Properties predicted by machine learning for possibly hypothetical materials

Compound & Space group & Case & Method & Result \\
\hline
InGaAl2O6 & Cm, no. 8 & temperature: 300 & ML-r²SCAN & r2SCAN-BTE orientationally averaged lattice thermal conductivity at 300 K in the isotopically pure limit 12.9 W m-1 K-1 \\
La$_{3}$Si$_{7}$Se$_{6}$S$_{11}$ & P$\bar{1}$, triclinic & 300 K & ML-r²SCAN & κ$_{L}$ (isotopically pure) 1.02 W m-1 K-1 \\
AlNb8B7O32 & C2/c & at 300 K & ML-r²SCAN & κ$_{L}$ (isotopically pure) 12.1 W m-1 K-1 \\
Cu$_{2}$Zn$_{7}$SnS$_{10}$ & P$\bar{4}$2$_{1}$m, tetragonal & temperature: 300 & ML-r²SCAN & r2SCAN-BTE orientationally averaged lattice thermal conductivity at 300 K in the isotopically pure limit 11.0 W m-1 K-1 \\
AuAlSnTe4 & I-4 & - & ML-r²SCAN & r2SCAN-BTE orientationally averaged lattice thermal conductivity at 300 K in the isotopically pure limit 1.04 W m-1 K-1 \\
ordered Zn$_{0.75}$Mg$_{0.25}$Se & P$\bar{4}$3m, cubic & - & ML-r²SCAN & r2SCAN-BTE orientationally averaged lattice thermal conductivity at 300 K in the isotopically pure limit 13.7 W m-1 K-1 \\
Ra$_{2}$YBTe$_{5}$ & Cmc2$_{1}$, orthorhombic & - & ML-r²SCAN & r2SCAN-BTE orientationally averaged lattice thermal conductivity at 300 K in the isotopically pure limit 0.83 W m-1 K-1 \\
Sr$_{3}$BeCe$_{3}$ThAs$_{8}$ & R$\bar{3}$m, rhombohedral & temperature: 300 & ML-r2SCAN+rVV10 & r2SCAN-BTE orientationally averaged lattice thermal conductivity at 300 K in the isotopically pure limit 5.2 W m-1 K-1 \\
Li$_{4}$Mn$_{3}$Ti$_{5}$O$_{16}$ & Pbcm, orthorhombic & 300 K & ML-r²SCAN & κ$_{L}$ (isotopically pure) 4.0 W m-1 K-1 \\
MgGeS$_{2}$ & R$\bar{3}$m, rhombohedral & - & ML-r²SCAN & r2SCAN-BTE orientationally averaged lattice thermal conductivity at 300 K in the isotopically pure limit 2.09 W m-1 K-1 \\
monoclinic Li4US4 & C2/m, no. 12 & 300 K & ML-r2SCAN+rVV10 & κ$_{L}$ (isotopically pure) 4.3 W m-1 K-1 \\
NaBe$_{2}$AlGe$_{4}$S$_{8}$I$_{8}$ & P$\bar{1}$, triclinic & - & ML-r²SCAN & r2SCAN-BTE orientationally averaged lattice thermal conductivity at 300 K in the isotopically pure limit 0.36 W m-1 K-1 \\
TaVCo2Sn2 & Pm & at 300 K & ML-r²SCAN & κ$_{L}$ (isotopically pure) 14.2 W m-1 K-1 \\
SrAl2Se4 & Pnma & temperature: 300 & ML-r²SCAN & r2SCAN-BTE orientationally averaged lattice thermal conductivity at 300 K in the isotopically pure limit 2.01 W m-1 K-1 \\
SrY$_{2}$Se$_{2}$S$_{2}$ & Pnma, orthorhombic & temperature: 300 & ML-r2SCAN+rVV10 & r2SCAN-BTE orientationally averaged lattice thermal conductivity at 300 K in the isotopically pure limit 2.64 W m-1 K-1 \\
chalcopyrite lithium aluminum telluride & - & 300 K & ML-r2SCAN+rVV10 & κ$_{L}$ (isotopically pure) 7.2 W m-1 K-1 \\
AgCdAlTe$_{3}$ & Cm, monoclinic & - & ML-r²SCAN & r2SCAN-BTE orientationally averaged lattice thermal conductivity at 300 K in the isotopically pure limit 1.93 W m-1 K-1 \\
CuMg(OH)$_{4}$ & P2$_{1}$/c, monoclinic & 300 K & ML-r2SCAN+U & κ$_{L}$ (isotopically pure) 8.1 W m-1 K-1 \\
Zr$_{3}$Ni$_{4}$Bi$_{2}$Sb$_{2}$ & I$\bar{4}$2m, tetragonal & 300 K & ML-r²SCAN & κ$_{L}$ (isotopically pure) 7.2 W m-1 K-1 \\
Ba$_{5}$Na$_{2}$SiO$_{8}$ & P$\bar{1}$, triclinic & - & ML-r²SCAN & r2SCAN-BTE orientationally averaged lattice thermal conductivity at 300 K in the isotopically pure limit 1.10 W m-1 K-1 \\
Sr$_{4}$MgPbO$_{6}$ & I$\bar{4}$2m, tetragonal & - & ML-r²SCAN & r2SCAN-BTE orientationally averaged lattice thermal conductivity at 300 K in the isotopically pure limit 2.59 W m-1 K-1 \\
In$_{3}$TaTe$_{4}$ & P$\bar{4}$3m, cubic & - & ML-r2SCAN+rVV10 & r2SCAN-BTE orientationally averaged lattice thermal conductivity at 300 K in the isotopically pure limit 0.62 W m-1 K-1 \\
CsNaPdN$_{2}$ & P2$_{1}$/c, monoclinic & - & ML-r²SCAN & r2SCAN-BTE orientationally averaged lattice thermal conductivity at 300 K in the isotopically pure limit 2.23 W m-1 K-1 \\
SbCoSeO6 & P-31c & at 300 K & ML-r2SCAN+U & κ$_{L}$ (isotopically pure) 13.9 W m-1 K-1 \\
Ta$_{9}$Ir$_{8}$CuGa$_{2}$Si$_{7}$ & I$\bar{4}$m2, tetragonal & temperature: 300 & ML-r²SCAN & r2SCAN-BTE orientationally averaged lattice thermal conductivity at 300 K in the isotopically pure limit 25.8 W m-1 K-1 \\
K$_{2}$TiPoS$_{2}$ & Cmcm, orthorhombic & - & ML-r2SCAN+rVV10 & r2SCAN-BTE orientationally averaged lattice thermal conductivity at 300 K in the isotopically pure limit 1.33 W m-1 K-1 \\
MoTeSe & P-3m1 & - & ML-r2SCAN+D4 & r2SCAN-BTE orientationally averaged lattice thermal conductivity at 300 K in the isotopically pure limit 23.7 W m-1 K-1 \\
CaMnHf2Se6 & P212121 & temperature: 300 & ML-r²SCAN & r2SCAN-BTE orientationally averaged lattice thermal conductivity at 300 K in the isotopically pure limit 1.02 W m-1 K-1 \\
Li$_{3}$Mg$_{2}$NpS$_{6}$ & C2/m, monoclinic & 300 K & ML-r²SCAN & κ$_{L}$ (isotopically pure) 2.19 W m-1 K-1 \\
chromium(II,III) oxide & I4$_{1}$/amd, tetragonal & 300 K & ML-r2SCAN+U & κ$_{L}$ (isotopically pure) 18.1 W m-1 K-1 \\
La2Sc4Fe3N9 & Pbcm & at 300 K & ML-r²SCAN & κ$_{L}$ (isotopically pure) 4.4 W m-1 K-1 \\
NiMnIn$_{2}$O$_{6}$ & P2$_{1}$/c, monoclinic & 300 K & ML-r2SCAN+U & κ$_{L}$ (isotopically pure) 3.6 W m-1 K-1 \\